Machine-learning estimates for known or invented materials

| Crystal | Symmetry | Theory | Result |
|---|---|---|---|
| MgScTc₂Rh₅O₆ | Pmmm | ML-r²SCAN | Poisson's ratio ν 0.311 |
| NaCa₄Sb₃O₁₂ | Im3̄m | ML-r²SCAN | mass-specific isochoric heat capacity at 298 K 0.520 kJ/(kg K) |
| Sr₁₂H₇BrP₂O₂S | P1̄ | ML-r2SCAN with spin–orbit coupling | CB spin splitting 0.0 meV |
| I4/m Ga2Te5(121) on Pm-3m Ti3AlC(100) | - | ML-r2SCAN+rVV10 | d_min (film–substrate) 2.31 angstrom |